Rough figures, taken from calculations and perturbed at random

## hexagonal GaN, one Ca atom in place of a host Ga atom and the As-on-N substitution side by side
approximate HSE06 results
remark: As_N–Ca_Ga can rearrange into a lower defect
binding energy of the +2 complex: 1.07 eV

## m-HfO2, In_Hf-La_Hf pair
approximate HSE06 results
remark: the host may rearrange around In_Hf–La_Hf(0)
binding energy with pair and constituents neutral: 1.07 eV

## θ-Al2O3, N interstitial with charge -3
approximate r2SCAN results
migration barrier (along [0 1 0]): 1.66 eV

## bixbyite In2O3, nearest-neighbor pair of Zn on the In site and Hf on the In site
approximate HSE06 results
binding energy of the +1 complex: 0.62 eV